Machine-learning estimates, not calculations

Q: What does ML-predicted HSE06 give for the beryllium-yttrium pair (Be_{Hf}–Y_{Hf}) in baddeleyite-type hafnium dioxide (remark: shallow levels aren't counted)?
A: The charge-state transition level (2+/+) referenced to the VBM is 0.18 eV.

Q: What does ML-estimated HSE06 give for As on C's site next to a vacancy of C in 4H-SiC (space group P63mc) (remark: shallow levels aren't counted)?
A: The charge-state transition level (2+/+) referenced to the VBM is 1.09 eV.